Rough figures, taken from calculations and perturbed at random.

For diffusion of the C$_{N}$-v$_{N}$ complex in β-silicon nitride (q=0) (remark: In r2SCAN a form with the empty site further from the guest, or the host further rearranged, lies up to 0.4 eV below the lowest compact form; The program warned of excitonic_instability at the lowest form or on the highest hop, so an electronic state may not be the lowest; At the highest saddle the closed shell isn't the lowest electronic state), the migration energy barrier E$_{mig}$ (for transport at least along [0 0 1]) at the approximate r2SCAN level of theory is 5.6 eV.
If you need the hole barrier from SrCaSn into InSb for Pnma SrCaSn(100) on F-43m InSb(111)A, approximate r2SCAN+rVV10 with HSE06 band edges gives about -0.2 eV.
Within approximate r2SCAN, the segregation energy from bulk In$_{0.5}$Al$_{0.5}$P for S replacing P at the interface between In$_{0.5}$Al$_{0.5}$P and the In$_{0.5}$Ga$_{0.5}$P(001) substrate (0.78×10¹⁴/cm²) comes to 0.04 eV.
Entry for a pair made of Si-site B and Si-site Al in 4H-silicon carbide: approximate HSE06 binding energy of the complex (neutral defects, > 0 is attractive) = about 0.65 eV.
Density functional theory with approximate HSE06 puts the segregation energy from bulk AlAs for beryllium sitting on aluminum or gallium sites where the AlAs layer meets the underlying GaAs(001) (1.56×10¹⁴/cm²) at -0.32 eV.
Density functional theory with approximate HSE06 puts the (2−/−) level's depth below the conduction band minimum for a pair made of Ga-site Mg and Ga-site Be in β-gallium oxide (C2/m) at about 2.51 eV.
Checked the approximate r2SCAN metastable (2−/−) level relative to the valence band maximum for a pair made of N-site O and N-site O in β-silicon nitride (remark: the host may rearrange around O_N–O_N(-2)) and got 3.04 eV.
The value we adopt for the approximate r2SCAN segregation energy from bulk Si$_{0.25}$Ge$_{0.75}$ of Sn substituting for Ge or Si at the interface of Ge grown on Si$_{0.25}$Ge$_{0.75}$(001) (1.59×10¹⁴/cm²) (remark: the alloy is an ordered stand-in) is about -0.04 eV.
In this work, the electron barrier from Cu$_2$SiSe$_3$ into BaNb$_2$O$_6$ for BaNb$_2$O$_6$(010) [C222$_1$] grown on Cu$_2$SiSe$_3$(010) [Cc] at the approximate r2SCAN+rVV10 with HSE06 band edges level is -1.07 eV.
According to approximate r2SCAN, the (2−/−) level relative to the valence band maximum for Nb on W's site next to P on Se's site in 2H-WSe2 (P63/mmc) equals 0.7 eV.
Q: What is the approximate r2SCAN+rVV10 work of separation W$_{sep}$ for Cu$_2$SnTe$_3$(010) [Imm2] deposited on Dy$_2$O$_3$(110) [Ia$\bar{3}$] (remark: this method failed a lab check: work of separation)? A: about 0.66 J/m2.
